Machine-learning estimates, not calculations

ML-estimated HSE06 gives Sc on Hf's site next to Se on O's site in monoclinic HfO2 (P21/c) (remark: shallow levels aren't counted) a ε(+3/+1) above the valence band maximum of 1.48 eV.
ML-estimated r2SCAN gives vacancy-mediated Ru diffusion in SiC (F-43m) (3C, on Si's site, paired with a vacancy of Si, charge +2) a kinetic barrier to long-range diffusion of 6.02 eV.